La₂SiO₅ (010)/CaGe₂O₅ (101̄) by ML-r²SCAN+rVV10 with HSE06 band edges → valence-band offset (La₂SiO₅ minus CaGe₂O₅) 0.28 eV
ScTa4S8 (P63/mmc), neutral Ta vacancy, Ta-rich by ML-DFT-r2SCAN → E_f 4.36 eV
PdIn₂Se₄ (I4/m) by ML-r²SCAN and HSE06 → electronic dielectric constant 7.59
film of YPt₂ (110) on CaTe (100) by ML-r²SCAN+rVV10 with HSE06 band edges (remark: this method failed a lab check) → electron injection barrier 0.79 eV